crystal, method, remark, ρ [g/cm³]
amorphous (HfO2)0.79(SrO)0.17(TiO2)0.04, ML-r²SCAN+rVV10, a learned potential made the glass, 8.35